Co3SiZn has an ML-estimated hardness that is 8.0 GPa. Y2Te3 has an ML-estimated hardness that is 1.88 GPa. Ca7O21Sr8 has an ML-estimated hardness that is 32.4 GPa.